Calculated results with some random noise added

[approximate HSE06] sapphire (Al₂O₃), calcium incorporated on the aluminum sublattice paired with magnesium incorporated on the aluminum sublattice (Ca_Al–Mg_Al) (remark: the host may rearrange around Ca_Al–Mg_Al(+2); the host may rearrange around Ca_Al–Mg_Al(+1)): trap level Et − Ev (+2/+1) = 0.91 eV
[approximate HSE06] HfZrO4 (space group Pc), La on Zr's site next to Sr on Hf's site, an ordered alloy: trap level Et − Ev (-1/-3) = 1.3 eV
[approximate HSE06] monoclinic HfO₂ (space group P2₁/c), barium incorporated on the hafnium sublattice paired with titanium incorporated on the hafnium sublattice (Ba_Hf–Ti_Hf) (remark: the host may rearrange around Ba_Hf–Ti_Hf(0); the host may rearrange around Ba_Hf(0)): pair binding energy for Ba_Hf× + Ti_Hf× → (Ba_Hf–Ti_Hf)× (positive means attraction) = 1.27 eV
[approximate HSE06] 4H-SiC, phosphorus incorporated on the carbon sublattice paired with a silicon vacancy defect (P_C–Vac_Si) (remark: P_C–v_Si(0) can rearrange into a lower defect; P_C–v_Si can rearrange into a lower defect; v_Si can rearrange into a lower defect): pair binding energy for Fermi level at the valence band maximum (positive means attraction) = 1.59 eV